Surrogate-model predictions

formula; symmetry; case; method; remark; result
SiC; F-43m; W interstitial in the 0 charge state, 3C; surrogate r2SCAN; -; kinetic barrier to long-range diffusion 2.05 eV
monoclinic HfO2; -; P on Hf's site next to interstitial Ni; estimated HSE06; shallow levels aren't counted; E_C − ε(-1/-3) 0.89 eV
rhombohedral LaAlO3; -; Mn_Al substitutional defect and Li on the Al sublattice on neighbouring sites; ML-estimated HSE06; -; binding energy (attraction positive) for Li_Al(0) + Mn_Al(+2) → Li_Al–Mn_Al(+2) 0.44 eV
θ-Al2O3; -; -2 state of Te_O bound to a nearest-neighbour O vacancy; ML-predicted HSE06; -; migration enthalpy 4.61 eV
cubic Sc2O3; Ia-3; La_Sc-Li_Sc complex; ML-HSE06; shallow levels aren't counted; 0/-2 level relative to the VBM 1.39 eV
bixbyite In2O3; Ia-3; nearest-neighbor pair of a Se_O substitution and a Be atom occupying an In site; ML-HSE06; -; reaction energy gain for Be_In(+1) + Se_O(+2) → Be_In–Se_O(+3) 3.09 eV
bulk 2H-WSe2; -; diffusion of interstitial vanadium, charge state +1; ML-HSE06; -; migration barrier 1.16 eV
HfZrO4; Pc; Si_Hf substitutional defect with the Cr_i defect as its nearest neighbour, an ordered alloy; estimated HSE06; shallow levels aren't counted; transition level above valence band (+4/+3) 1.59 eV
bulk 2H-MoS2; -; V_S-Co_i pair; ML-predicted HSE06; shallow levels aren't counted; depth of the +1/0 level below the CBM 1.27 eV
C; Fd-3m; chromium migration by the interstitial mechanism, diamond-cubic, charge +1; estimated HSE06; -; migration barrier 1.88 eV
diamond cubic Si; -; Cr_Si substitutional defect directly beside Se at a site normally held by Si; ML-predicted HSE06; -; binding energy of the complex formed via Cr_Si(0) + Se_Si(+1) → Cr_Si–Se_Si(+1) 1.05 eV
wurtzite AlN; P63mc; complex of Cl substituting for N and substitutional Si on the Al sublattice; estimated HSE06; -; stabilization energy of the pair in Cl_N(0) + Si_Al(+1) + e⁻ → Cl_N–Si_Al(0) 1.54 eV
MgO; Fm-3m; nearest-neighbour configuration of substitutional Sr on the Mg site and the Sr_Mg substitutional defect; ML-predicted HSE06; shallow levels aren't counted; +1/0 level relative to the VBM 0.28 eV
monoclinic ZrO2; -; vacancy-mediated Te_O (V_O partner) with charge +2; ML-estimated HSE06; -; migration energy 2.8 eV
TiO2; I41/amd; rhenium migration by the vacancy mechanism, anatase, on Ti's site, paired with a vacancy of Ti, charge -1; ML-HSE06; -; energy barrier for diffusion (excluding formation) 2.88 eV
CaF2; Fm-3m; substitutional S on the F sublattice next to a N_i interstitial; ML-predicted HSE06; shallow levels aren't counted; ε(+3/+2) referenced to the valence band edge 1.89 eV
TaN; P-6m2; Sr hopping via vacancies, WC-type, on Ta's site, paired with a vacancy of Ta; ML-predicted r2SCAN; -; migration enthalpy 3.97 eV
ZrN; Fm-3m; Ga on the Zr site paired with a Zr vacancy, rock-salt; surrogate r2SCAN; -; diffusion barrier 3.23 eV
crystalline InGaZnO4, with Ga and Zn ordered in rows; -; first-neighbour pair formed by B on the Ga sublattice and the Ca_Zn substitutional defect; ML-HSE06; -; binding energy with pair and constituents neutral 0.31 eV
β-Ga2O3; -; P atom occupying a Ga site paired with Si replacing a Ga atom; ML-predicted HSE06; shallow levels aren't counted; transition level above valence band (+3/+1) 3.35 eV
SnO2; -; +3 state of vacancy-assisted Br on O sites (with V_O), rutile; estimated HSE06; -; rate-limiting migration barrier 2.26 eV
Cu2O; Pn-3m; one B atom in place of a host Cu atom paired with the La-on-Cu substitution at nearest-neighbour distance; ML-estimated HSE06; -; binding energy associated with B_Cu(0) + La_Cu(+2) → B_Cu–La_Cu(+2) 0.66 eV
hexagonal BN; -; Co_i-H_i pair; estimated HSE06; shallow levels aren't counted; (+3/+2) level measured from the valence band maximum 0.18 eV
zinc-blende ZnS; -; nearest-neighbour configuration of one Se atom in place of a host S atom and one I atom in place of a host S atom; ML-predicted HSE06; -; binding energy in the neutral charge state -0.01 eV